Q: What does ML-r²SCAN give for Hg1 Mo1 O6 S1 (C2, No. 5)?
A: The hole effective mass m$_{h}$* is 2.71 m0.

Q: What does ML-r²SCAN give for Be1 Ca1 Ge5 Mg1 O11 (C2/m, No. 12)?
A: The estimated energy gap is 3.39 eV.

Task: estimate the ML-r²SCAN result for ReTa/a-Al$_{2}$O$_{3}$ (remark: a learned potential made the glass).
Answer: W$_{sep}$ (unrelaxed) 2.97 J/m^2

Q: What does ML-r²SCAN give for the HfGe/AlP (001) interface?
A: The interfacial energy is 0.77 J/m^2.